Estimates, from a fitted model

Columns: ML-estimated polycrystalline Young's modulus [GPa]; ML-estimated volume per atom [Å³]; ML-estimated highest Γ-point phonon frequency [cm⁻¹]
Nb₂SnOs: 229, 17.4, 240
Ge₂Hf₃Si₅: 226, 16.6, 400
MnNiCu₂: 144, 12.3, 270
Ti₀.₃₄Nb₀.₆₆C (space group #225): 504, 10.8, 650
Ga0.9Sn0.1: 55, 19.4, 180
Ti₀.₈Mo₀.₂C: 487, 10.3, 700
Al₀.₈Co₆.₃₂W₀.₅₂₈Mo₀.₃₅₂ (space group #221): 252, 11.6, 320
AlSb₀.₃P₀.₇: 105, 23, 430